Estimated by a model fitted to DFT

Calculations on Cl at an interstitial site and the B_Si substitutional defect on neighbouring sites in diamond cubic Si in Fd-3m with ML-HSE06 yield a complex binding energy with E_F at the valence band's top of 0.77 eV.